Task: estimate the ML-r²SCAN result for the Ca$_{16}$Ge$_{15}$O$_{48}$Sn ($\bar{1}$11) surface [No. 2].
Answer: ionization potential 6.41 eV

Q: What does ML-r²SCAN give for the CdMg$_{2}$S$_{5}$Zn$_{2}$ (001) surface [No. 119]?
A: The ionization potential is 6.23 eV.

Task: estimate the ML-r2SCAN+rVV10 result for the BeN$_{4}$Si$_{2}$Zn (010) surface [No. 7].
Answer: ionization potential 5.84 eV

Q: What does ML-r2SCAN+rVV10 give for the AgH$_{2}$PSe$_{2}$ (001) surface [No. 12]?
A: The ionization potential is 5.24 eV.

Task: estimate the ML-r2SCAN+rVV10 result for the Be$_{4}$HgSe$_{5}$ (001) surface [No. 4].
Answer: ionization potential 6.02 eV

Task: estimate the ML-r²SCAN result for the FeO$_{24}$Sc$_{15}$ (0001) surface [No. 148].
Answer: ionization potential 5.69 eV

Task: estimate the ML-r2SCAN+rVV10 result for the I$_{3}$TlYb (010) surface [No. 63].
Answer: ionization potential 3.28 eV

Task: estimate the ML-r²SCAN result for the GaGe$_{2}$O$_{8}$Sb (100) surface [No. 71].
Answer: ionization potential 8.08 eV

Q: What does ML-r²SCAN give for the CaO$_{9}$Pb$_{2}$Rb$_{2}$Te (10$\bar{1}$0) surface [No. 164]?
A: The ionization potential is 5.19 eV.

Task: estimate the ML-r²SCAN result for the (11-20) surface of Ca5MgTePb2O12 [P63/mmc].
Answer: ionization potential 4.62 eV

Task: estimate the ML-r²SCAN result for the Br$_{4}$Ga$_{2}$Hg$_{3}$S$_{2}$ (11$\bar{1}$) surface [No. 12].
Answer: ionization potential 6.45 eV

Task: estimate the ML-r2SCAN+rVV10 result for the (111) surface of TiReO4 [P2/c].
Answer: ionization potential 5.40 eV

Q: What does ML-r²SCAN give for the Bi$_{2}$O$_{7}$Pd$_{2}$ (110) surface [No. 227]?
A: The ionization potential is 5.32 eV.

Task: estimate the ML-r2SCAN+rVV10 result for the SeTeZn$_{2}$ (320) surface [No. 33].
Answer: ionization potential 5.68 eV

Q: What does ML-r²SCAN give for the cubic AlN (110) surface [No. 216]?
A: The ionization potential is 5.87 eV.

Task: estimate the ML-r²SCAN result for the As$_{2}$CdGe (110) surface [No. 122].
Answer: ionization potential 5.20 eV

Task: estimate the ML-r²SCAN result for the (010) surface of K3AlO3 [Pnn2].
Answer: ionization potential 2.49 eV

Q: What does ML-r2SCAN+rVV10 give for the Na$_{2}$O$_{9}$Si$_{4}$ (001) surface [No. 2]?
A: The ionization potential is 6.23 eV.

Task: estimate the ML-r²SCAN result for the CuNaS$_{2}$ (001) surface [No. 63].
Answer: ionization potential 4.82 eV

Task: estimate the ML-r²SCAN result for the C$_{16}$H$_{19}$BrN$_{2}$O (001) surface [No. 2].
Answer: ionization potential 5.19 eV

Q: What does ML-r2SCAN+U give for the MnO$_{2}$Sr (101) surface [No. 131]?
A: The ionization potential is 3.31 eV.

Q: What does ML-r2SCAN+rVV10 give for the Ag$_{2}$BaSe$_{4}$Si (001) surface [No. 1]?
A: The ionization potential is 4.99 eV.

Q: What does ML-r²SCAN give for the CsCuO (110) surface [No. 139]?
A: The ionization potential is 2.19 eV.

Task: estimate the ML-r2SCAN+U result for the (121) surface of InAlO3 [Pnma].
Answer: ionization potential 6.92 eV